amorphous tellurium lanthanum aluminum oxide (Te$_{0.43}$La$_{0.37}$Al$_{0.2}$O$_{1.715}$) by ML-HSE06 (remark: a learned potential made the glass) => estimated bandgap with tail states 4.11 eV